ML-r²SCAN predicts that the (10-10) surface of SrSi2Al9 [P6/mmm] has a surface energy σ of 0.80 J m-2.

ML-r²SCAN gives the (011̄8) surface plane of MgAl₁₂ZnCrW [R3̄m, rhombohedral] a surface energy σ of 1.19 J m-2.